Surrogate-model predictions

[estimated r2SCAN+rVV10] rhombohedral germanium telluride (11-20)/orthorhombic calcium chloride (100) interface: ideal work of separation = 0.21 J m-2
[estimated r2SCAN+rVV10] L12 VIr3 (111)/fluorite-type PtIn2 (111) interface: ideal work of separation = 2.65 J m-2
[estimated r2SCAN+rVV10] hexagonal tungsten diboride (0001)/δ-NbN (100) interface: ideal work of separation = 3.45 J m-2
[estimated r2SCAN+rVV10] tungsten carbide-structured tantalum nitride (10−10) with an aluminum (001) overlayer (remark: this method has passed no lab check, and failed one on pairs that react): ideal work of separation = 2 J m-2
[estimated r2SCAN+rVV10] hexagonal palladium silicide (10-10)/cubic Nb3Pt (111) interface: ideal work of separation = 4.33 J m-2
[estimated r2SCAN+rVV10] hexagonal chromium antimonide (0001)/rhombohedral indium monoselenide (0001) interface (remark: this method failed a lab check: work of separation): ideal work of separation = 1.69 J m-2
[estimated r2SCAN+rVV10] cubic scandium monoselenide (100)/tetragonal silver aluminum sulfide (101) interface (remark: this method failed a lab check: work of separation): ideal work of separation = 0.71 J m-2
[estimated r2SCAN+rVV10] cubic ruthenium monosilicide (110)/orthorhombic Ag2BaSnS4 (001) interface: ideal work of separation = 1.56 J m-2
[estimated r2SCAN+rVV10] rhombohedral Ti5Al2C3 (0001)/hexagonal Ta5N6 (0001) interface: ideal work of separation = 2.66 J m-2
[estimated r2SCAN+rVV10] rock-salt neodymium monotelluride (100)/L10 platinum manganese (001) interface: ideal work of separation = 2.03 J m-2
[estimated r2SCAN+rVV10] bcc tungsten (110)/trigonal Ag2BaS2 (10-11) interface (remark: this method failed a lab check: work of separation): ideal work of separation = 1.68 J m-2
[estimated r2SCAN+rVV10] orthorhombic SRO (010)/cubic iridium (110) interface: ideal work of separation = 3.8 J m-2
[estimated r2SCAN+rVV10] Pnma Ni2Ge(001) on P21/c MoO2(100): ideal work of separation = 1.94 J m-2
[estimated r2SCAN+rVV10] tetragonal silver indium sulfide (101)/tetragonal barium titanate (110) interface: ideal work of separation = 0.73 J m-2
[estimated r2SCAN+rVV10] trigonal Co2AlSi2 (0001)/monoclinic yttrium disilicate (010) interface (remark: this method failed a lab check: work of separation): ideal work of separation = 0.88 J m-2
[estimated r2SCAN+rVV10] Pm-3m YAg(110) on Pa-3 PdAs2(110): ideal work of separation = 2.7 J m-2
[estimated r2SCAN+rVV10] Pmc21 ScAlN2(010) [wurtzite (10-10)] on R-3m CdCl2(0001): ideal work of separation = 0.57 J m-2
[estimated r2SCAN+rVV10] orthorhombic platinum digermanide (110)/orthorhombic niobium monoboride (001) interface: ideal work of separation = 3.09 J m-2
[estimated r2SCAN+rVV10] hcp osmium (10-11)/orthorhombic zinc germanium nitride (100) interface (remark: this method failed a lab check: work of separation): ideal work of separation = 3.31 J m-2
[estimated r2SCAN+rVV10] rock-salt thorium monoselenide (100)/fluorite-type nickel disilicide (110) interface: ideal work of separation = 1.87 J m-2
[estimated r2SCAN+rVV10] palmierite-type strontium orthovanadate (01-12)/orthorhombic lanthanum chromite (100) interface: ideal work of separation = 1.63 J m-2
[estimated r2SCAN+rVV10] WSi-ended pentatungsten trisilicide (110) with an aluminum (111) overlayer (remark: this method has passed no lab check, and failed one on pairs that react): ideal work of separation = 3.6 J m-2
[estimated r2SCAN+rVV10] trigonal BaMg2As2 (0001)/cubic calcium telluride (100) interface: ideal work of separation = 0.49 J m-2
[estimated r2SCAN+rVV10] hexagonal zirconium (0001)/hexagonal tantalum disulfide (0001) interface: ideal work of separation = 4.2 J m-2